Surrogate-model predictions

With estimated r2SCAN+rVV10, we obtain for a Fe (110) (Im3̄m)/BaPd (010) (Cmcm) stack a work of separation per unit area of 1.47 J m⁻². With estimated r2SCAN+rVV10, we obtain for a Pt (111) (Fm3̄m)/SrCaSi (001) (Pnma) stack (remark: this method failed a lab check: work of separation) a work of separation per unit area of 3.27 J m⁻². Calculations on a PbTe (100) (Fm3̄m)/NaCl (100) (Fm3̄m) stack with estimated r2SCAN+rVV10 yield a work of separation per unit area of 0.25 J m⁻². Calculations on the rock salt-type NbN (110)–Pb (001) interface with estimated r2SCAN+rVV10 (remark: this method has passed no lab check, and failed one on pairs that react) yield an interface separation energy of 1.59 J m⁻². Calculations on the C40-type VSi₂ (112̄1)–Cu (111) interface with estimated r2SCAN+rVV10 (remark: this method has passed no lab check, and failed one on pairs that react) yield an interface separation energy of 3.2 J m⁻². With estimated r2SCAN+rVV10, we obtain for P63/mmc Zr2InN(0001) on Ccce AuSn4(001) a work of separation per unit area of 3.13 J m⁻². Calculations on a CoAl (110) (Pm3̄m)/KNbO₃ (010) (Amm2) stack with estimated r2SCAN+rVV10 (remark: this method failed a lab check: work of separation) yield a work of separation per unit area of 1.08 J m⁻². Calculations on a Ta₂N (101̄0) (P3̄1m)/ScGe₂ (010) (Cmcm) stack with estimated r2SCAN+rVV10 yield a work of separation per unit area of 3.23 J m⁻².